Estimates, from a fitted model

# ML-estimated total thermal conductivity [W/(m K)]; ML-estimated heat of formation [eV/atom]
In2 Mg4 S7 | 2.2 -1.30
Eu1 Li1 S2 | 2.8 -1.95
Li6AsS5I | 1.4 -1.11
Ge1 O5 S3 | 3.9 -1.22
AgSc0.25In0.75Te2 | 0.55 -0.43
InP0.15Sb0.85 | 4.2 -0.17
Ga2 P4 Sr3 | 2.2 -1.00
Cs1 I5 Pb2 | 0.31 -0.89